At the ML-r²SCAN level, SnZnCuPd (space group No. 216) shows a reflectance (dip in reflectance) of 51 %. At the ML-r²SCAN level, Hf6Rh5Pt (space group Immm) shows a reflectance (dip in reflectance) of 28 %. At the ML-r²SCAN level, BaMg2Mn4AlPd12Au3 (space group Amm2) shows a reflectance (dip in reflectance) of 52 %. According to ML-r²SCAN, In3ZnSr14Ba (space group No. 40) has a reflectance (dip in reflectance) of 48 %. At the ML-r²SCAN level, Y3Sc3NiAs12Rh12 (space group No. 164) shows a reflectance (dip in reflectance) of 43 %. At the ML-r²SCAN level, InPt2Th2 (space group No. 127) shows a reflectance (dip in reflectance) of 41 %. At the ML-r²SCAN level, PtMnTi2 (space group No. 123) shows a reflectance (dip in reflectance) of 46 %. According to ML-r²SCAN, AuU2Sb (space group No. 216) has a reflectance (dip in reflectance) of 41 %. At the ML-r²SCAN level, Ga6Ru7Er4 (space group No. 229) shows a reflectance (dip in reflectance) of 46 %. According to ML-r²SCAN, NdBe3Al25P2Rh (space group No. 25) has a reflectance (dip in reflectance) of 71 %. According to ML-r²SCAN, Zn2Cu2Y (space group No. 22) has a reflectance (dip in reflectance) of 45 %. According to ML-r2SCAN+rVV10, La6SnTe5 (space group C2/m) has a reflectance (dip in reflectance) of 22 %. At the ML-r²SCAN level, SrIrGa2 (space group Cmcm) shows a reflectance (dip in reflectance) of 37 %. At the ML-r²SCAN level, Zn2Au2Zr (space group No. 63) shows a reflectance (dip in reflectance) of 47 %. At the ML-r2SCAN+rVV10 level, disilver selenide (space group No. 129) shows a reflectance (dip in reflectance) of 31 %. According to ML-r²SCAN, ZnMoNbHf (space group No. 99) has a reflectance (dip in reflectance) of 51 %.